- Ti3Cu4 on InAlAs2(001): ML-r2SCAN with HSE06 band edges (remark: this method failed a lab check) electron barrier 0.44 eV
- monoclinic HfSrSiO5 (C2/c): ML-PBE0 static dielectric constant 19.1
- cubic ZnPt2Mn (Fm-3m), (110)-oriented surface: ML-RPBE adsorption energy of O by RPBE 0.62 eV
- GaSb/Cd0.75Hg0.25Se, coherently strained to (001)-oriented InP: ML-HSE06 + spin-orbit coupling (remark: this method failed a lab check) hole barrier from the first layer into the second 1.30 eV
- Mg2Cu–GaAs (100) interface: ML-DFT-r2SCAN interface energy 0.25 J/m²
- amorphous In0.34Ga0.27Sn0.25Si0.14O1.695: ML-r2SCAN+rVV10 (remark: a learned potential made the glass) Young's modulus 108 GPa
- crystalline TiAlN2 on amorphous HfSiO4 with 4.5 O/nm² between them: ML-DFT-r2SCAN (remark: a learned potential made the glass) unrelaxed work of separation 3.68 J/m²
- amorphous Ga46Sn39In15 oxide: ML-r2SCAN+rVV10 (remark: a learned potential made the glass) formation energy -1.86 eV/atom
- a-Sr0.6Ta0.4O1.6/1L-WS2: ML-r2SCAN with hybrid band edges (remark: a learned potential made the glass; this method failed a lab check) electron barrier 3.11 eV
- Zr2TaNi2Sb2 (Fm-3m), (100) surface: ML-BEEF-vdW, on RPBE's structures adsorption energy of H by BEEF-vdW -0.69 eV
- amorphous In0.26Ge0.22Se0.24S0.28: ML-r2SCAN with HSE06's shift (remark: a learned potential made the glass; this method failed a lab check) estimated Tauc gap 0.89 eV
- VNi2 on SiGe(110): ML-r2SCAN with HSE06 band edges (remark: this method failed a lab check) electron barrier 0.68 eV
- bilayer Ga2Te5: ML-r2SCAN+rVV10 (remark: this method failed a lab check) work of separation 0.280 J/m²
- crystalline Hf3WC4/a-HfSiO4 gate stack, with 4.5 interfacial O atoms per nm²: ML-DFT-r2SCAN (remark: a learned potential made the glass) unrelaxed work of separation 2.19 J/m²
- amorphous Zr0.6Sc0.4O1.8 on monolayer MoS2: ML-r2SCAN with hybrid band edges (remark: a learned potential made the glass; this method failed a lab check) electron barrier 2.23 eV
- triclinic Zn3GdO4 (P-1): ML-DFT-r2SCAN formation energy -2.09 eV per atom
- Pd5SbSe2 (P63/mmc): ML-r2SCAN+rVV10 bulk modulus 110 GPa
- monoclinic FeDyB (C2/m): ML-DFT-r2SCAN formation energy -0.26 eV per atom
- rhombohedral IrAlO3 (R3m): ML-DFT-r2SCAN formation energy -1.94 eV per atom
- orthorhombic SnCdNaP3 (Cmce), at 300 kelvin: ML-r2SCAN+rVV10 isotopically pure lattice thermal conductivity 1.64 W/(m K)
- orthorhombic Sr10SiGeTe6 (Cmcm): ML-r2SCAN+rVV10 bulk modulus 32.8 GPa
- a-Y2Si2O7/GaP: ML-r2SCAN with hybrid band edges (remark: a learned potential made the glass; this method failed a lab check) electron barrier 2.15 eV
- monoclinic Nb2SrS6 (C2/m): ML-r2SCAN+rVV10 shear modulus 19.0 GPa
- amorphous SiO2/HfO2 with an oxide layer of 75% Ba and 25% La: ML-DFT-r2SCAN (remark: a learned potential made the glass; this method failed a lab check; the HfO2 is largely crystalline) threshold shift -1.213 V
- orthorhombic CuGaSc (Pmn21): ML-DFT-r2SCAN formation energy -0.51 eV per atom
- amorphous Si95Ca5 oxynitride with 18% N: ML-r2SCAN+rVV10 (remark: a learned potential made the glass) formation energy -2.57 eV/atom
- MnFeF6 (P2/c), F migration by the interstitial mechanism, charge: 1, path: the easiest: ML-r2SCAN+U on a learned potential's paths migration barrier 0.31 eV
- cubic Sr3NF3 (Pm-3m): ML-DD-r2SCANH estimated band gap 3.38 eV
- monoclinic Hf4PS5 (C2/m), V_Hf migration, path: the easiest: ML-r2SCAN+rVV10 on a learned potential's paths migration barrier 1.79 eV
- monoclinic Nb2Mg2O7 (C2/m): ML-DFT-r2SCAN estimated band gap 4.01 eV
- InNb4O5F (P4/mmm): ML-DFT-r2SCAN estimated band gap 0.00 eV
- 1L-Sb2Te3/Ag (111) interface: ML-r2SCAN+rVV10 unrelaxed work of separation 0.83 J/m²